1. CoGePO₆ [C2/c, #15]: ML-r2SCAN+U effective mass (holes) 2.94 m_0
2. Rb₂MgSbH [P2₁/m, #11]: ML-r2SCAN+rVV10 effective mass (holes) 1.40 m_0
3. La₃NpO₈ [Cmcm, #63]: ML-DFT-r2SCAN effective mass (holes) 2.71 m_0
4. BaHgBi₄O₈ [P2₁/c, #14]: ML-DFT-r2SCAN effective mass (holes) 3.6 m_0
5. Mn3(PO4)2 [P21/c]: ML-r2SCAN+U effective mass (holes) 7.8 m_0
6. Ag₃Ir(NO₂)₆ [R3̄m, #166]: ML-DFT-r2SCAN effective mass (holes) 2.79 m_0
7. Rb₂VO₃ [Cmce, #64]: ML-DFT-r2SCAN effective mass (holes) 18.0 m_0
8. zircon-type TaBO₄: ML-r2SCAN+rVV10, averaged at 300 K avg. m_h* 1.85 m_0